Machine-learning estimates, not calculations

At the estimated HSE06 level, Zr(i)(+4) in GaP (zinc-blende) shows a long-range migration barrier of 2.4 eV.

According to ML-predicted r2SCAN, interstitial W atoms in the +1 charge state in In2O3 (bixbyite) has an activation energy for migration of 1.47 eV.

At the ML-estimated HSE06 level, Y on Mg moving with a neighbouring V_Mg in charge state -1 in MgO (Fm-3m) (rock-salt) shows a migration barrier of 2.83 eV.

According to estimated r2SCAN, the +3 state of interstitial In atoms in β-Si3N4 has a kinetic barrier to long-range diffusion of 0.21 eV.

According to estimated HSE06, the Li_Al-V_Al pair in charge state -5 in Al2O3 (corundum) has a long-range migration barrier of 2.13 eV.

According to ML-predicted HSE06, P(O) diffusing via V(O) carrying total charge +3 in wurtzite ZnO has an activation energy for migration of 1.72 eV.

At the ML-HSE06 level, P_i^-1 in Ga2O3 (C2/m) (β-phase) shows an activation energy for migration of 0.95 eV.

According to surrogate HSE06, W migration by the interstitial mechanism in Sc2O3 (Ia-3) (bixbyite, charge +4) has an activation energy for migration of 2.21 eV.

At the ML-predicted HSE06 level, vacancy-mediated Cd_La (V_La partner), q = -4 in La2O3 (P-3m1) (hexagonal) shows a migration barrier of 1.41 eV.

According to ML-HSE06, interstitial cobalt diffusion in ZnS (F-43m) (zinc-blende, charge +1) has a migration barrier of 0.63 eV.

According to ML-r2SCAN, the C_Ti–V_Ti complex in rock-salt TiN has a migration barrier of 3.43 eV.

According to surrogate r2SCAN, Si-site Mg with an adjacent Si vacancy [-2] in 3C-SiC has an energy barrier for diffusion (excluding formation) of 4.06 eV.

At the estimated r2SCAN level, Bi_i(+1) in silicon shows a migration barrier of 1.19 eV.

According to surrogate r2SCAN, vacancy-mediated nitrogen diffusion in Al (Fm-3m) (fcc, on Al's site, paired with a vacancy of Al) has a diffusion barrier of 1.43 eV.

At the estimated HSE06 level, the N interstitial [-3] in HfO2 (monoclinic) shows a migration barrier of 2.34 eV.

At the surrogate r2SCAN level, Br(Ge) diffusing via V(Ge) in the +1 charge state in germanium shows an energy barrier for diffusion (excluding formation) of 1.52 eV.

At the ML-predicted r2SCAN level, Ge migration by the interstitial mechanism in SnO2 (P42/mnm) (rutile, charge +4) shows an activation energy for migration of 0.59 eV.

At the ML-HSE06 level, the interstitial Zr atom in the +1 charge state in BAs (F-43m) (zinc-blende) shows a diffusion barrier of 2.93 eV.

At the surrogate HSE06 level, interstitial F with charge +1 in TiO2 (anatase) shows a rate-limiting migration barrier of 2.06 eV.

At the ML-r2SCAN level, Cr on interstitial sites, q = +2 in rutile GeO2 shows a diffusion barrier of 0.91 eV.

According to ML-predicted r2SCAN, the interstitial Au atom carrying total charge +1 in ZnTe (F-43m) (zinc-blende) has a migration barrier of 0.38 eV.

At the estimated HSE06 level, the +2 state of the interstitial Co atom in ZnSe (F-43m) (zinc-blende) shows a migration barrier of 0.46 eV.

According to ML-r2SCAN, Cl on F moving with a neighbouring V_F in the -1 charge state in CaF2 (fluorite-type) has a migration barrier of 2.64 eV.

According to estimated HSE06, Fe interstitial with charge +1 in AlN (P63mc) (wurtzite) has an activation energy for migration of 1.23 eV.